NbRe (space group Cmmm) by ML-r²SCAN -> bulk resistivity at room temperature 6 μΩ·cm
Ca2Ga (space group C2/m) by ML-r²SCAN -> bulk resistivity at room temperature 54 μΩ·cm
Nb₃N₂ (space group C2/m, no. 12) by ML-r²SCAN -> bulk resistivity at room temperature 58 μΩ·cm
Nb₂Cu₅As₃P₃S₆ (space group Pmn2₁, no. 31) by ML-GGA-PBEsol -> bulk resistivity at room temperature 72 μΩ·cm
Nb₂C (space group Pbcn, no. 60) by ML-r²SCAN -> bulk resistivity at room temperature 45 μΩ·cm
Ba₃PdZn₂ (space group C2/m, no. 12) by ML-r²SCAN -> bulk resistivity at room temperature 84 μΩ·cm
Fe₁₃Ir₃ (space group P4/mmm, no. 123) by ML-GGA-PBEsol -> bulk resistivity at room temperature 15 μΩ·cm
AuNiIn₂ (space group Cmcm, no. 63) by ML-r²SCAN -> bulk resistivity at room temperature 9 μΩ·cm
Ni₃As₄Si₂ (space group R3m, no. 160) by ML-r²SCAN -> bulk resistivity at room temperature 23 μΩ·cm
NiGe₂N₂ (space group R3̄m, no. 166) by ML-r²SCAN -> bulk resistivity at room temperature 30 μΩ·cm
Na₂LiAs₂ (space group C2/m, no. 12) by ML-GGA-PBEsol -> bulk resistivity at room temperature 58 μΩ·cm
Mn4Si10Ge6Ir9Rh7 (space group P4/mmm) by ML-r²SCAN -> bulk resistivity at room temperature 31 μΩ·cm
Ca₂ZrSnSbPt (space group P6̄m2, no. 187) by ML-PBEsol with spin–orbit coupling -> bulk resistivity at room temperature 69 μΩ·cm
MnNi (space group Pmma) by ML-r²SCAN -> bulk resistivity at room temperature 13 μΩ·cm
PdNiV (space group Pnma, no. 62) by ML-GGA-PBEsol -> bulk resistivity at room temperature 48 μΩ·cm
Nb₂Pt₃Ga₅ (space group Cmc2₁, no. 36) by ML-r²SCAN -> bulk resistivity at room temperature 66 μΩ·cm
Mg₂MnPd₈ (space group P321, no. 150) by ML-r²SCAN -> bulk resistivity at room temperature 21 μΩ·cm
Pd₂Cu₅Au (space group I4/mmm, no. 139) by ML-r²SCAN -> bulk resistivity at room temperature 2.8 μΩ·cm
CaNi₂InPt₂ (space group Cmmm, no. 65) by ML-r²SCAN -> bulk resistivity at room temperature 14 μΩ·cm
Ti3CoB4C (space group Amm2) by ML-r²SCAN -> bulk resistivity at room temperature 34 μΩ·cm
OsBr3 (space group P63/mcm) by ML-PBEsol with spin–orbit coupling -> bulk resistivity at room temperature 129 μΩ·cm
Ta3Bi (space group Pm-3n) by ML-PBEsol with spin–orbit coupling -> bulk resistivity at room temperature 84 μΩ·cm
ZrFe₂ (space group P6₃/mmc, no. 194) by ML-r²SCAN -> bulk resistivity at room temperature 38 μΩ·cm
Co₃Pt₂ (space group C2/c, no. 15) by ML-GGA-PBEsol -> bulk resistivity at room temperature 6 μΩ·cm